BaZnO2 (01-12) [P3121]/AlSb (110) [F-43m] heterostructure / ML-r2SCAN+rVV10 with HSE06 band edges / valence offset (film less substrate): -2.40 eV
NbPtSi/AlN (000-1) interface / ML-r2SCAN with HSE06 band edges (remark: this method failed a lab check) / electron barrier: 2.44 eV